Estimated by a model fitted to DFT

crystal & symmetry & case & functional & result \\
\hline
wurtzite AlN & - & Mn on Al's site next to Si on Al's site & estimated HSE06 & complex binding energy for total charge +1 0.13 eV \\
cuprite Cu2O & - & nearest-neighbour pair of Fe at an interstitial site and Nb substituting for Cu & ML-predicted HSE06 & complex binding energy with E_F at the valence band's top -1.54 eV \\
2H-WS2 & - & Se on S's site next to interstitial O & ML-predicted HSE06 & neutral complex dissociation energy 0 eV \\
wurtzite GaN & - & substitutional Ti on the Ga site next to interstitial K & ML-predicted HSE06 & binding energy (positive if they attract) (Ti_Ga(+1) + K_i(+1) → Ti_Ga–K_i(+2)) -0.33 eV \\
fluorite CeO2 & - & Y substituting for Ce next to substitutional Zr on the Ce sublattice & surrogate HSE06 & pair binding energy at total charge 0 0.42 eV \\
bixbyite In2O3 & - & Al on In's site next to interstitial Ni & ML-estimated HSE06 & Fermi-level-dependent binding energy at the host's own trapped hole's level 0.15 eV \\
4H-SiC & - & complex of the In_C substitutional defect and the O_i defect at nearest-neighbour separation & estimated HSE06 & neutral complex dissociation energy 0.89 eV \\
B4 ZnO & - & extra H atom between lattice sites directly beside an extra Cr atom between lattice sites & ML-estimated HSE06 & energy gain upon Cr_i(+1) + H_i(+1) → Cr_i–H_i(+2) -0.26 eV \\
zinc-blende CdTe & F-43m & Br on Te's site next to In on Cd's site & estimated HSE06 & complex binding energy for total charge +2 -0.28 eV \\
litharge-type SnO & - & nearest-neighbor pair of a hydrogen interstitial and titanium replacing a tin atom & surrogate HSE06 & energy lowering upon pairing, Ti_Sn(0) + H_i(+1) → Ti_Sn–H_i(+1) 0.13 eV \\
α-Al2O3 & - & one Ge atom in place of a host Al atom paired with the Mo-on-Al substitution at nearest-neighbour distance & surrogate HSE06 & pair binding energy at total charge +1 0.11 eV \\
zinc-blende InP & - & B_In-Re_In complex & ML-predicted HSE06 & binding energy associated with B_In(0) + Re_In(+2) → B_In–Re_In(+2) 0.04 eV \\
B1 MgO & - & Na replacing a Mg atom beside Cl substituting for O & estimated HSE06 & binding energy (positive if they attract) (Cl_O(+1) + Na_Mg(0) → Cl_O–Na_Mg(+1)) 0.45 eV \\
zinc-blende GaSb & - & substitutional arsenic on the antimony sublattice paired with germanium replacing a gallium atom & estimated HSE06 & binding energy (positive if they attract) (As_Sb(0) + Ge_Ga(+1) + 2 e⁻ → As_Sb–Ge_Ga(-1)) -0.04 eV \\
zinc-blende GaP & F-43m & complex of yttrium in place of one gallium atom and a vacant phosphorus site & ML-estimated HSE06 & binding energy of the complex formed via Y_Ga(0) + v_P(+1) → Y_Ga–v_P(+1) 0.84 eV \\
zinc-blende GaAs & - & Hf on Ga's site next to N on As's site & ML-HSE06 & binding energy at E_F = the conduction band's bottom 0.56 eV \\
α-quartz SiO2 & P3221 & Zn_Si substitutional defect and the Hf-on-Si substitution side by side & ML-estimated HSE06 & binding energy for all-neutral constituents 1.03 eV \\
rutile GeO2 & - & In on the Ge site paired with an Y_Ge substitution & ML-predicted HSE06 & binding energy of the neutral pair 0.63 eV \\
bulk 2H-WSe2 & - & nearest-neighbor pair of a N interstitial and a C interstitial & ML-estimated HSE06 & complex binding energy, C_i(+1) + N_i(0) → C_i–N_i(+1) 2.53 eV \\
bulk 2H-MoS2 & - & nearest-neighbour pair of a single F interstitial and N at a site normally held by S & estimated HSE06 & binding energy for all-neutral constituents 0.29 eV \\
β-Si3N4 & - & B_Si substitution paired with a Ca_Si substitution & ML-estimated HSE06 & pair binding energy at total charge -2 0.4 eV \\
rhombohedral LaAlO3 & - & nearest-neighbour pair of K occupying one Al site and one Ca atom in place of a host La atom & surrogate HSE06 & binding energy (positive if they attract) (between neutral defects) 1.27 eV \\
In0.5Ga0.5As, with In and Ga in alternate (001) planes (the real alloy is mostly random) & - & nearest-neighbour configuration of Nb substituting for Ga and Sr at a site normally held by In & surrogate HSE06 & charge-neutral pair binding energy 0.61 eV \\
HfZrO4 & Pc & complex of substitutional Ga on the Zr sublattice and a Si_Hf substitution, an ordered alloy & surrogate HSE06 & binding energy at E_F = the host's own trapped hole's level 0.56 eV \\